# Properties predicted by machine learning for materials that may not exist (not first-principles results)

We ran ML-r²SCAN+rVV10 on a-Si20Sb26Te54 (at.%) (remark: a learned potential made the glass) and found that its Young modulus is 20 GPa.

When a-(SiO2)0.83(Al2O3)0.105(B2O3)0.064 is calculated with ML-r²SCAN+rVV10 (remark: a learned potential made the glass), the Young modulus is 66 GPa.

When a-(HfO2)0.684(TiO2)0.28(Y2O3)0.036 is calculated with ML-r²SCAN+rVV10 (remark: a learned potential made the glass), the Young modulus is 141 GPa.

We ran ML-r²SCAN+rVV10 on amorphous Co76Nb24 oxide (remark: a learned potential made the glass) and found that its Young modulus is 96 GPa.